Surrogate-model predictions for known or invented materials

At the ML-r2SCAN+rVV10 level, Te and Se on each other's sites in Na2Ge7Te3Se6 (space group Pmc21) (charge: 0) shows a formation energy of a close antisite pair of 0.0 eV.
According to ML-DFT (r2SCAN), the (Al_Sn + Sn_Al) defect complex in monoclinic Fe2Al3Sn3 (space group No. 14) (charge: 0) has a formation energy of a close antisite pair of 0.2 eV.
At the ML-DFT (r2SCAN) level, the (Co_Ge + Ge_Co) defect complex in tetragonal Co6Ge5 (space group No. 84) (charge: 0) shows a formation energy of a close antisite pair of 1.8 eV.
According to ML-DFT (r2SCAN), the (Tl_Ti + Ti_Tl) defect complex in tetragonal Ti2Tl (space group No. 139) (charge: 0) has a formation energy of a close antisite pair of 1.5 eV.
At the ML-r2SCAN+rVV10 level, Sn and Te on each other's sites in SnTe (space group R3m) (charge: 0) shows a formation energy of a close antisite pair of 1.6 eV.
At the ML-DFT (r2SCAN) level, Cu and Mn on each other's sites in MnCu (space group P4/mmm) (charge: 0) shows a formation energy of a close antisite pair of 0.1 eV.
According to ML-r2SCAN+rVV10, the (Si_Te + Te_Si) defect complex in orthorhombic Al15Si4Bi3Te12Pb2 (space group No. 35) (charge: 0) has a formation energy of a close antisite pair of 0.9 eV.
At the ML-DFT (r2SCAN) level, the (As_S + S_As) defect complex in tetragonal BAsS4 (space group No. 82) (charge: 0) shows a formation energy of a close antisite pair of 3.5 eV.
According to ML-r2SCAN+rVV10, the (As_Sr + Sr_As) defect complex in monoclinic Sr2As2O2S3 (space group No. 12) (charge: 0) has a formation energy of a close antisite pair of 2.1 eV.
At the ML-DFT (r2SCAN) level, the (Al_Pt + Pt_Al) defect complex in hexagonal LaPt3Al2 (space group No. 191) (charge: 0) shows a formation energy of a close antisite pair of 1.8 eV.
At the ML-DFT (r2SCAN) level, Mn and Pd on each other's sites in MnPd3 (space group I4/mmm) (charge: 0) shows a formation energy of a close antisite pair of 0.2 eV.
At the ML-DFT (r2SCAN) level, Ir and Au on each other's sites in AuIrF7 (space group P21/m) (charge: 0) shows a formation energy of a close antisite pair of 1.4 eV.
According to ML-DFT (r2SCAN), the (Pd_Co + Co_Pd) defect complex in trigonal Co2PdTe6 (space group No. 162) (charge: 0) has a formation energy of a close antisite pair of 0.8 eV.
According to ML-DFT (r2SCAN), the (Sn_S + S_Sn) defect complex in orthorhombic LaSnS3 (space group No. 62) (charge: 0) has a formation energy of a close antisite pair of 2.7 eV.
According to ML-r2SCAN+rVV10, the (As_Be + Be_As) defect complex in tetragonal BeSbAs (space group No. 92) (charge: 0) has a formation energy of a close antisite pair of 3.1 eV.
According to ML-DFT (r2SCAN), Al and Rh on each other's sites in RhAl (space group P4/mmm) (charge: 0) has a formation energy of a close antisite pair of 4.0 eV.
At the ML-DFT (r2SCAN) level, the (Sn_C + C_Sn) defect complex in hexagonal Nb4SnC2Se (space group No. 187) (charge: 0) shows a formation energy of a close antisite pair of 3.9 eV.
According to ML-DFT (r2SCAN), the (Cu_Y + Y_Cu) defect complex in rhombohedral YCu2 (space group No. 160) (charge: 0) has a formation energy of a close antisite pair of 2.2 eV.
At the ML-DFT (r2SCAN) level, Bi and Sb on each other's sites in Ti8Bi2Sb (space group C2/m) (charge: 0) shows a formation energy of a close antisite pair of 0.2 eV.
According to ML-DFT (r2SCAN), the (Ti_In + In_Ti) defect complex in hexagonal InTi3O2 (space group No. 194) (charge: 0) has a formation energy of a close antisite pair of 2.2 eV.
According to ML-DFT (r2SCAN), the (Pd_Si + Si_Pd) defect complex in cementite-type Pd3Si (charge: 0) has a formation energy of a close antisite pair of 2.7 eV.
According to ML-DFT (r2SCAN), Hf and Sn on each other's sites in Hf3SnO8 (space group I-42m) (charge: 0) has a formation energy of a close antisite pair of 0.1 eV.
According to ML-r2SCAN+rVV10, the (S_Sr + Sr_S) defect complex in orthorhombic SrGa4S7 (space group No. 31) (charge: 0) has a formation energy of a close antisite pair of 3.8 eV.
According to ML-r2SCAN+rVV10, the (Np_Pb + Pb_Np) defect complex in monoclinic Pb3Np2S8 (space group No. 12) (charge: 0) has a formation energy of a close antisite pair of 0.0 eV.
According to ML-DFT (r2SCAN), the (Rb_Cl + Cl_Rb) defect complex in hexagonal RbClO4 (rubidium perchlorate) (space group No. 186) (charge: 0) has a formation energy of a close antisite pair of 5.7 eV.
According to ML-r2SCAN+rVV10, the (Zn_Hg + Hg_Zn) defect complex in tetragonal HgZnSe2 (space group No. 122) (charge: 0) has a formation energy of a close antisite pair of 0.1 eV.
According to ML-r2SCAN+rVV10, Be and Cd on each other's sites in CdBeTe2 (space group I-42d) (charge: 0) has a formation energy of a close antisite pair of 0.5 eV.
According to ML-r2SCAN+rVV10, the (Hg_Mg + Mg_Hg) defect complex in tetragonal MgHg2ZnO4 (space group No. 121) (charge: 0) has a formation energy of a close antisite pair of 0.2 eV.
According to ML-DFT (r2SCAN), the (Zn_Pd + Pd_Zn) defect complex in monoclinic Ba2Pd6ZnAs (space group No. 12) (charge: 0) has a formation energy of a close antisite pair of 0.7 eV.
According to ML-r2SCAN+rVV10, the (Rh_Ti + Ti_Rh) defect complex in tetragonal Ti5Nb5Rh2 (space group No. 129) (charge: 0) has a formation energy of a close antisite pair of 0.4 eV.
At the ML-DFT (r2SCAN) level, Ag and Mg on each other's sites in La3Ag2Mg9 (space group Immm) (charge: 0) shows a formation energy of a close antisite pair of 0.1 eV.
At the ML-r2SCAN+rVV10 level, the (Au_Rb + Rb_Au) defect complex in monoclinic Rb4CuAuAs2 (space group No. 12) (charge: 0) shows a formation energy of a close antisite pair of 2.2 eV.